Machine-learning estimates, not calculations

| Compound | Method | Remark | Work of separation [J/m²] |
|---|---|---|---|
| tetragonal Ba4Sb2O(101) deposited on cubic CdF2(110) | estimated r²SCAN+rVV10 | - | 1.3 |
| P63/mmc MnAs(10-10) on Pm-3m YPd3(100) | estimated r²SCAN+rVV10 | - | 2.44 |
| hexagonal Ru7B3(0001) deposited on trigonal Er2O2Se(0001) | estimated r²SCAN+rVV10 | this method failed a lab check: work of separation | 2.14 |
| Fm-3m ScSb(100) on Pm-3m MgAu(110) | estimated r²SCAN+rVV10 | - | 1.19 |
| Fm-3m Ag(100) on Cmcm Zr3AlN(001) | estimated r²SCAN+rVV10 | - | 2.56 |
| fcc Cu(100) deposited on hexagonal Hf(10-10) | estimated r²SCAN+rVV10 | - | 3.74 |
| tetragonal TiAl(110) deposited on CaCu5-type YCo5(11-21) | estimated r²SCAN+rVV10 | - | 4.03 |
| cubic BaNbO3(111) deposited on hexagonal Pt2Si3(0001) | estimated r²SCAN+rVV10 | - | 2.59 |